ML estimates for possibly hypothetical materials (not simulated directly):

## MgCaSi (No. 62), substitutional Mn on the Ca site (MnCa)
ML-hybrid DFT (HSE06) results
remark: further charges may be stable
(0/1-) defect level below the bottom of the conduction band: 0.06 eV

## Pt15NiSe16 (No. 69), Ni-on-Se antisite (NiSe)
ML-hybrid DFT (HSE06) results
remark: further charges may be stable
(0/1-) defect level below the bottom of the conduction band: 0.66 eV

## CaSO4 (No. 63), substitutional C on the O site (CO)
ML-hybrid DFT (HSE06) results
remark: further charges may be stable
(0/1-) defect level below the bottom of the conduction band: 3.23 eV

## TiTe2O6 (No. 14), substitutional Al on the Ti site (AlTi)
ML-hybrid DFT (HSE06) results
remark: further charges may be stable
(0/1-) defect level below the bottom of the conduction band: 3.21 eV

## WNa3SNO6 (No. 161), vacancy on the N sublattice (VN)
ML-hybrid DFT (HSE06) results
remark: further charges may be stable
(0/1-) defect level below the bottom of the conduction band: 1.67 eV

## Na2Te (Fm-3m), Sb on Te's site
ML-hybrid DFT (HSE06) results
remark: further charges may be stable
(0/1-) defect level below the bottom of the conduction band: 1.41 eV

## FeC4N2H4Cl2 (C2/m), H vacancy
ML-hybrid DFT (HSE06) results
remark: further charges may be stable
(0/1-) defect level below the bottom of the conduction band: 0.63 eV

## LaAs2 (No. 14), substitutional vanadium on the As site
ML-DD-RSH-CAM results
remark: further charges may be stable
(0/1-) defect level below the bottom of the conduction band: 0.10 eV

## AlF3 (No. 167), Cu at an interstitial site (Cu(i))
ML-r²SCAN with HSE06 band edges results
remark: further charges may be stable
(0/1-) defect level below the bottom of the conduction band: 1.43 eV

## Li2ZrSe3 (C2/m), Li vacancy
ML-hybrid DFT (HSE06) results
remark: further charges may be stable
(0/1-) defect level below the bottom of the conduction band: 1.69 eV

## Ge3Sb4 (No. 159), substitutional In on the Ge site (InGe)
ML-DD-RSH-CAM results
remark: further charges may be stable
(0/1-) defect level below the bottom of the conduction band: 0.40 eV

## InYTe3 (No. 40), Te-on-Y antisite (TeY)
ML-r²SCAN+rVV10 with HSE06 band edges results
remark: further charges may be stable
(0/1-) defect level below the bottom of the conduction band: 0.76 eV

## CoCdRb5Se5 (No. 5), Se-on-Cd antisite (SeCd)
ML-r²SCAN+rVV10 with HSE06 band edges results
remark: further charges may be stable
(0/1-) defect level below the bottom of the conduction band: 0.62 eV

## PtSiSb (No. 61), substitutional Ge on the Sb site (GeSb)
ML-r²SCAN with HSE06 band edges results
remark: further charges may be stable
(0/1-) defect level below the bottom of the conduction band: 0.37 eV

## y-Y2Si2O7, substitutional N on the O site (NO)
ML-hybrid DFT (HSE06) results
remark: further charges may be stable
(0/1-) defect level below the bottom of the conduction band: 4.49 eV

## Sr2P2S6 (No. 14), vacancy on the P sublattice (VP)
ML-r²SCAN with HSE06 band edges results
remark: further charges may be stable
(0/1-) defect level below the bottom of the conduction band: 1.86 eV

## ordered AgBTe0.5Se1.5 (No. 5), vacancy on the Ag sublattice (VAg)
ML-DD-RSH-CAM results
remark: further charges may be stable
(0/1-) defect level below the bottom of the conduction band: 2.09 eV

## PtAs2 (No. 205), substitutional Mn on the As site (MnAs)
ML-hybrid DFT (HSE06) results
remark: further charges may be stable
(0/1-) defect level below the bottom of the conduction band: 0.49 eV

## CdZn3Se4 (P-43m), Se vacancy
ML-DD-RSH-CAM results
remark: further charges may be stable
(0/1-) defect level below the bottom of the conduction band: 0.06 eV

## LiSbF6 (No. 148), substitutional Si on the Sb site (SiSb)
ML-DD-RSH-CAM results
remark: further charges may be stable
(0/1-) defect level below the bottom of the conduction band: 5.24 eV

## InAgTeSe (No. 9), substitutional Sb on the Te site (SbTe)
ML-hybrid DFT (HSE06) results
remark: further charges may be stable
(0/1-) defect level below the bottom of the conduction band: 0.53 eV

## Rb2(NH3)2C2 (No. 12), substitutional As on the H site (AsH)
ML-hybrid DFT (HSE06) results
remark: further charges may be stable
(0/1-) defect level below the bottom of the conduction band: 0.97 eV

## SnAlLa3S7 (No. 173), substitutional Sb on the Sn site (SbSn)
ML-r²SCAN with HSE06 band edges results
remark: further charges may be stable
(0/1-) defect level below the bottom of the conduction band: 0.86 eV

## SnSrN2 (No. 81), native N interstitial (N(i))
ML-r²SCAN with HSE06 band edges results
remark: further charges may be stable
(0/1-) defect level below the bottom of the conduction band: 0.47 eV

## CdCuAgSiTe4 (No. 82), substitutional Li on the Cd site (LiCd)
ML-r²SCAN+rVV10 with HSE06 band edges results
remark: further charges may be stable
(0/1-) defect level below the bottom of the conduction band: 1.11 eV

## Sr4Nb2O9 (P63/m), Cr on Nb's site
ML-DD-RSH-CAM results
remark: further charges may be stable
(0/1-) defect level below the bottom of the conduction band: 3.54 eV

## MgSe (No. 225), substitutional As on the Se site (AsSe)
ML-DD-RSH-CAM results
remark: further charges may be stable
(0/1-) defect level below the bottom of the conduction band: 1.92 eV

## MoSeS (No. 160), substitutional Br on the S site (BrS)
ML-r²SCAN+rVV10 with HSE06 band edges results
remark: further charges may be stable
(0/1-) defect level below the bottom of the conduction band: 0.07 eV

## SnHf3Sr4O12 (No. 2), substitutional N on the O site (NO)
ML-DD-RSH-CAM results
remark: further charges may be stable
(0/1-) defect level below the bottom of the conduction band: 4.15 eV

## Al2Ga2P2O9 (No. 8), vacancy on the O sublattice (VO)
ML-hybrid DFT (HSE06) results
remark: further charges may be stable
(0/1-) defect level below the bottom of the conduction band: 1.13 eV

## KGaTe2 (I-42d), Mg on Ga's site
ML-hybrid DFT (HSE06) results
remark: further charges may be stable
(0/1-) defect level below the bottom of the conduction band: 1.92 eV

## Mg2Si2AsP3 (C2), Nb on Si's site
ML-hybrid DFT (HSE06) results
remark: further charges may be stable
(0/1-) defect level below the bottom of the conduction band: 0.12 eV